Approximate values from a learned model for real and hypothetical materials (not calculations).

ML-r²SCAN gives triclinic Ga$_{4}$InAlMgCa$_{5}$ (space group P1, #1) a B$_{0}$ of 43.4 GPa.
ML-r2SCAN+rVV10 predicts that trigonal OsIr$_{2}$Hg$_{2}$Gd$_{6}$ (space group P31m, #157) has a B$_{0}$ of 79 GPa.